Within ML-r²SCAN+rVV10, glassy 77.3TiO$_{2}$–12.9La$_{2}$O$_{3}$–9.8Nb$_{2}$O$_{5}$ (mol%) (remark: a learned potential made the glass) is found to have a density ρ of 4.70 g/cm^3. Within ML-r²SCAN+rVV10, Pt (001) on diamond-structured C (001) (remark: this method failed a lab check) is found to have a work of separation (WoS) of 3.97 J/m2. glassy 87.6HfO$_{2}$–12.4Ta$_{2}$O$_{5}$ (mol%) was studied in ML-r²SCAN with HSE06's shift (remark: a learned potential made the glass; this method failed a lab check), where its estimated optical band gap E$_{g}$ from the Tauc plot equals 4.99 eV. Within ML-r²SCAN+rVV10, glassy Si$_{38}$Te$_{12}$Sb$_{6}$Se$_{44}$ (remark: a learned potential made the glass) is found to have an elastic modulus (E) of 20.8 GPa. LaSc$_{4}$Al$_{4}$Cu$_{2}$ (space group C2/m, #12) was studied in ML-r²SCAN, where its formation enthalpy equals -0.40 eV atom⁻¹. Within ML-r²SCAN+rVV10, glassy Sb$_{59}$Sn$_{21}$Se$_{20}$ (remark: a learned potential made the glass) is found to have a per-atom formation energy of -0.02 eV atom⁻¹. Ba$_{2}$SbBr (space group P$\bar{6}$m2, #187) was studied in ML-HSE06, where its estimated electronic band gap equals 1.36 eV. a film of Ag$_{3}$In on InGaP$_{2}$ (110) was studied in ML-r²SCAN, where its specific interface energy γ$_{i}$ equals 0.62 J/m2. Within ML-r²SCAN, ReNb on amorphous Al2O3 (remark: a learned potential made the glass; this method failed a lab check) is found to have an effective metal work function of 3.90 eV. Within ML-HSE06, a tellurium-for-arsenic substitution in KNaLiAs (space group R3m, #160) (remark: further charges may be stable) is found to have a transition level ε(0/+) measured from the VBM of 1.28 eV. A neutral vacancy on the oxygen sublattice in C$_{2}$H$_{6}$OS (space group P2$_{1}$/c, #14) (O-rich chemical potentials) was studied in ML-r²SCAN, where its E$_{form}$ equals 2.76 eV. LaYGaN3 (space group C2/c) was studied in ML-r²SCAN+rVV10, where its estimated electronic band gap equals 2.14 eV.